## AgNbO3/BaSnO3 heterojunction, coherently strained to (001)-oriented LaInO3
an ML model of a dielectric-dependent hybrid + SOC results
remark: this method failed a lab check
valence band offset (first layer relative to the second layer): 1.10 eV

## Ag0.5K0.5NbO3/SrSnO3 heterojunction, coherently strained to (001)-oriented SrTiO3
an ML model of a dielectric-dependent hybrid + SOC results
remark: this method failed a lab check
valence band offset (first layer relative to the second layer): 1.19 eV

## Ca0.5Pb0.5Zr0.75Sn0.25O3/SrSn0.75Hf0.25O3 heterojunction, coherently strained to (001)-oriented BaSn0.5Ge0.5O3
an ML model of a dielectric-dependent hybrid + SOC results
remark: this method failed a lab check
valence band offset (first layer relative to the second layer): 1.57 eV

## Ag0.5K0.5NbO3/Pb0.5Ba0.5TiO3 heterojunction, coherently strained to (001)-oriented La0.5Y0.5Al0.25Lu0.75O3
an ML model of a dielectric-dependent hybrid + SOC results
remark: this method failed a lab check
valence band offset (first layer relative to the second layer): -0.40 eV

## NaTaO3/Ba0.5Sr0.5TiO3 on SrTiO3(001)
an ML model of a dielectric-dependent hybrid + SOC results
remark: this method failed a lab check
valence band offset (first layer relative to the second layer): -0.65 eV

## Pb0.5Ba0.5SnO3/AgTaO3 heterojunction, coherently strained to (001)-oriented LaScO3
an ML model of a dielectric-dependent hybrid + SOC results
remark: this method failed a lab check
valence band offset (first layer relative to the second layer): -0.47 eV

## β-In0.5Al0.5GaO3/β-Ga0.75Al1.25O3 heterojunction, coherently strained to (001)-oriented β-Al0.5Ga1.5O3
an ML model of a dielectric-dependent hybrid + SOC results
remark: this method failed a lab check
valence band offset (first layer relative to the second layer): 0.51 eV

## KTaO3/NaSbO3 heterojunction, coherently strained to (001)-oriented KNbO3
an ML model of a dielectric-dependent hybrid + SOC results
remark: this method failed a lab check
valence band offset (first layer relative to the second layer): 0.34 eV

## BaTiO3/NaSbO3 heterojunction, coherently strained to (001)-oriented CaHfO3
an ML model of a dielectric-dependent hybrid + SOC results
remark: this method failed a lab check
valence band offset (first layer relative to the second layer): 0.91 eV

## LaAl0.5Y0.5O3/LaScO3 on KTaO3(001)
an ML model of a dielectric-dependent hybrid + SOC results
remark: this method failed a lab check
valence band offset (first layer relative to the second layer): -0.09 eV

## YLuO3/AgNb0.75Ta0.25O3 heterojunction, coherently strained to (001)-oriented SrTiO3
an ML model of a dielectric-dependent hybrid + SOC results
remark: this method failed a lab check
valence band offset (first layer relative to the second layer): -0.36 eV

## β-Al0.75In0.25GaO3/β-Al0.75In0.5Ga0.75O3 on β-Al0.5Y1.5O3(001)
an ML model of a dielectric-dependent hybrid + SOC results
remark: this method failed a lab check
valence band offset (first layer relative to the second layer): -0.13 eV